| crystal | space group | functional | energy change from FM to the most stable non-FM ordering [meV per magnetic atom] |
|---|---|---|---|
| VNi | P4/mmm | ML-DFT-r2SCAN | -4 |